{"compound": "triclinic Mo₉Ag₂Cs₆CO₃₃", "space_group": "P1̄, #2", "method": "ML-r²SCAN", "hole mass [m_e]": 33}